Learned estimates of DFT results for real and hypothetical materials (not simulated directly).

[ML-r2SCAN+rVV10] amorphous Al87Hf10Sr3 oxynitride with 14% N (remark: a learned potential made the glass): Young's modulus E = 162 GPa
[ML-r2SCAN+rVV10] amorphous Sn21.4Mg8.9In3.7Zr3O63.1 (remark: a learned potential made the glass): Young's modulus E = 128 GPa